These calculated values have been blurred a little, so none is exact

{"compound": "zincblende Si₀.₅Ge₀.₅", "system": "As–vacancy complex (As_Si–Vac_Si), long-range-ordered alloy", "method": "approximate DFT-HSE06", "remark": "As_Si–v_Si(-1) can rearrange into a lower defect", "binding energy E_b for As_Si• + Vac_Si′′ ⇌ (As_Si-Vac_Si)′ (energy released on pairing) [eV]": 0.37}